Estimates, from a fitted model

Columns: ML-estimated thermal expansion coefficient [10⁻⁶/K]; ML-estimated thermal conductivity κ [W/mK]; ML-estimated volume per atom [Å³]; ML-estimated Young's modulus [GPa]; ML-estimated Hill shear modulus [gigapascals]
YSiO3F: 5.9, 5.5, 12.4, 170, 65
Sr2Al2O5: 9.8, 3.0, 13.3, 156, 61
Al2Zn3Si8O22: 1.8, 4.2, 13.1, 135, 49.6
Sr(HO)2: 14.1, 8, 12.0, 48.4, 19.6
SnGe2TeSe2: 14.5, 0.67, 26, 40.6, 15.7
NdVSe4: 12.3, 1.2, 25, 52, 20.2
SrO0.2S0.8: 14.1, 4.2, 25, 87, 35.4
ZrC0.7N0.3: 7.3, 37, 12.8, 426, 178
Li3NbS4: 24.2, 2.5, 21, 29.5, 11.6
Zr3N2O3: 6.7, 7.4, 12.6, 252, 94
TiInCoSi (#194): 11.7, 10, 15.2, 183, 70
PO2: 22.8, 5.0, 13.5, 43.7, 18.0
CaBe13 (#226): 9.9, 52, 9.9, 228, 103
PrV5S8 (#14): 12.4, 2.2, 17.1, 125, 52
Sr2ZrSn4O12: 7.8, 2.3, 12.9, 204, 80
Sn(PPd4)2: 13.5, 17, 14.9, 120, 42.1
Na2F: 44.2, 62, 18.3, 27.9, 11.6
K4SO5: 29.9, 1.4, 17.3, 39.5, 15.4
Ca2FeN2: 13.3, 5.3, 16.1, 113, 43.1
Sr0.2425Ca0.7275Ti0.52Si1.5O5: 5.9, 2.6, 12.1, 160, 61
B3ErO10Sr4: 9.7, 1.6, 13.5, 102, 41.0
Eu2ScGe3: 14.4, 6.0, 24, 93, 38.4
Hf3GeS8: 9.5, 2.0, 21, 68, 26.5
Ti3Si0.45Ge0.55C2: 9.3, 31, 12.1, 317, 133